Surrogate-model predictions for materials that may not exist (not simulated directly)

* Na12Li8Ge10O25 in P-1: ML-r2SCAN+SOC k-linear spin-splitting coefficient of the valence band 0.0000 eV Å
* BiCuP<sub>2</sub>Te<sub>6</sub> in R-3: ML-r2SCAN+SOC k-linear spin-splitting coefficient of the valence band 0.0000 eV Å
* Li<sub>6</sub>WO<sub>6</sub> in R-3m: ML-r2SCAN+SOC k-linear spin-splitting coefficient of the valence band 0.0000 eV Å
* K<sub>2</sub>HfI<sub>6</sub> in Fm-3m: ML-r2SCAN+SOC k-linear spin-splitting coefficient of the valence band 0.0000 eV Å
* CsCa<sub>2</sub>SnS<sub>4</sub>Cl in I4/mcm: ML-r2SCAN+SOC k-linear spin-splitting coefficient of the valence band 0.0000 eV Å
* NaLi<sub>2</sub>Ca<sub>3</sub>As<sub>3</sub> in P2<sub>1</sub>/m: ML-r2SCAN+SOC k-linear spin-splitting coefficient of the valence band 0.0000 eV Å
* In<sub>2</sub>Te<sub>2</sub>Se in Imm2: ML-r2SCAN+SOC k-linear spin-splitting coefficient of the valence band 0.3351 eV Å
* C<sub>10</sub>H<sub>12</sub>Cl<sub>8</sub>N<sub>2</sub>Te in C2/c: ML-r2SCAN+SOC k-linear spin-splitting coefficient of the valence band 0.0000 eV Å
* C9H9ClO5V in P-1: ML-r2SCAN+SOC k-linear spin-splitting coefficient of the valence band 0.0000 eV Å
* Sr<sub>2</sub>TeSe<sub>2</sub> in I4/mmm: ML-r2SCAN+SOC k-linear spin-splitting coefficient of the valence band 0.0000 eV Å
* NaKUS<sub>4</sub> in Cmcm: ML-r2SCAN+SOC k-linear spin-splitting coefficient of the valence band 0.0000 eV Å
* Ra<sub>2</sub>RuO<sub>5</sub> in I4mm: ML-r2SCAN+SOC k-linear spin-splitting coefficient of the valence band 0.0885 eV Å
* Cs<sub>2</sub>TiTeS<sub>2</sub> in P3m1: ML-r2SCAN+SOC k-linear spin-splitting coefficient of the valence band 0.0812 eV Å
* LaSrB3O7 in Cmme: ML-r2SCAN+SOC k-linear spin-splitting coefficient of the valence band 0.0000 eV Å
* Fr6ZnIn3Ag3F20 in Fm-3m: ML-r2SCAN+SOC k-linear spin-splitting coefficient of the valence band 0.0000 eV Å
* K<sub>2</sub>B<sub>2</sub>S<sub>7</sub> in C2/c: ML-r2SCAN+SOC k-linear spin-splitting coefficient of the valence band 0.0000 eV Å
* BiMoWO<sub>6</sub> in P-31c: ML-r2SCAN+SOC k-linear spin-splitting coefficient of the valence band 0.0000 eV Å
* IIrCl<sub>6</sub> in C2: ML-r2SCAN+SOC k-linear spin-splitting coefficient of the valence band 0.2198 eV Å
* LuSb3Te6 in P1: ML-r2SCAN+SOC k-linear spin-splitting coefficient of the valence band 0.7936 eV Å
* SrMgSn(PO<sub>4</sub>)<sub>2</sub> in P-1: ML-r2SCAN+SOC k-linear spin-splitting coefficient of the valence band 0.0000 eV Å
* Ba<sub>7</sub>Hf(BO<sub>3</sub>)<sub>6</sub> in R-3: ML-r2SCAN+SOC k-linear spin-splitting coefficient of the valence band 0.0000 eV Å
* Mg<sub>4</sub>P<sub>6</sub>N<sub>12</sub>Se in I-43m: ML-r2SCAN+SOC k-linear spin-splitting coefficient of the valence band 0.0230 eV Å
* CsTlI₄ in P2₁/c, #14: ML-r2SCAN+SOC k-linear spin-splitting coefficient of the valence band 0.0000 eV Å
* AlNiPS<sub>4</sub> in I4/mcm: ML-r2SCAN+SOC k-linear spin-splitting coefficient of the valence band 0.0000 eV Å
* Cd2Cu4Sn3Te8S3 in P21: ML-r2SCAN+SOC k-linear spin-splitting coefficient of the valence band 0.5865 eV Å
* Rb<sub>5</sub>As<sub>2</sub>P<sub>3</sub>H<sub>5</sub>O<sub>15</sub> in C2/m: ML-r2SCAN+SOC k-linear spin-splitting coefficient of the valence band 0.0000 eV Å
* K2CdCl4 in I4/mmm: ML-r2SCAN+SOC k-linear spin-splitting coefficient of the valence band 0.0000 eV Å
* caesium magnesium bromide in P6<sub>3</sub>/mmc: ML-r2SCAN+SOC k-linear spin-splitting coefficient of the valence band 0.0000 eV Å
* Cu<sub>2</sub>NiTe<sub>3</sub>Pb<sub>3</sub>Se<sub>12</sub> in P-4m2: ML-r2SCAN+SOC k-linear spin-splitting coefficient of the valence band 0.1589 eV Å
* La<sub>2</sub>Be<sub>2</sub>SiO<sub>7</sub> in C2/c: ML-r2SCAN+SOC k-linear spin-splitting coefficient of the valence band 0.0000 eV Å
* BaCaAl<sub>2</sub>F<sub>10</sub> in I4/mmm: ML-r2SCAN+SOC k-linear spin-splitting coefficient of the valence band 0.0000 eV Å
* BaScGe<sub>4</sub>N<sub>7</sub> in Pbca: ML-r2SCAN+SOC k-linear spin-splitting coefficient of the valence band 0.0000 eV Å